{"compound": "1L phosphorene contacted by PdTe2", "method": "ML-r2SCAN+rVV10 with HSE06 band edges", "remark": "this method failed a lab check", "electron Schottky barrier [eV]": 0.79}
{"compound": "1L GeS contacted by Rh(111)", "method": "ML-r2SCAN+rVV10 with HSE06 band edges", "remark": "this method failed a lab check", "electron Schottky barrier [eV]": 0.89}
{"compound": "1L α-In2Se3 (octahedral In down) contacted by Mo(111)", "method": "ML-r2SCAN+rVV10 with HSE06 band edges", "remark": "this method failed a lab check", "electron Schottky barrier [eV]": -0.11}
{"compound": "1L ZrNCl contacted by Pb(100)", "method": "ML-r2SCAN+rVV10 with HSE06 band edges", "remark": "this method failed a lab check", "electron Schottky barrier [eV]": 0.17}
{"compound": "1L InSe contacted by Ir(110)", "method": "ML-r2SCAN+rVV10 with HSE06 band edges", "remark": "this method failed a lab check", "electron Schottky barrier [eV]": 0.70}
{"compound": "1L antimonene contacted by CoSi2(111)", "method": "ML-r2SCAN+rVV10 with HSE06 band edges", "remark": "this method failed a lab check", "electron Schottky barrier [eV]": 1.02}
{"compound": "1L MoTe2 contacted by NbS2", "method": "ML-r2SCAN+rVV10 with HSE06 band edges", "remark": "this method failed a lab check", "electron Schottky barrier [eV]": 1.41}
{"compound": "1L GaTe contacted by TiS2", "method": "ML-r2SCAN+rVV10 with HSE06 band edges", "remark": "this method failed a lab check", "electron Schottky barrier [eV]": 1.81}
{"compound": "monolayer MoSSe (S side down) on Sb(0001)", "method": "ML-r2SCAN+rVV10 with HSE06 band edges", "remark": "this method failed a lab check", "electron Schottky barrier [eV]": 0.13}
{"compound": "1L MoSi2N4 contacted by NiSi2(111)", "method": "ML-r2SCAN+rVV10 with HSE06 band edges", "remark": "this method failed a lab check", "electron Schottky barrier [eV]": 0.83}
{"compound": "monolayer MoSe2 on Ti2CCl2", "method": "ML-r2SCAN+rVV10 with HSE06 band edges", "remark": "this method failed a lab check", "electron Schottky barrier [eV]": 0.92}
{"compound": "monolayer MoSSe (S side down) on VSe2", "method": "ML-r2SCAN+rVV10 with HSE06 band edges", "remark": "this method failed a lab check", "electron Schottky barrier [eV]": 0.77}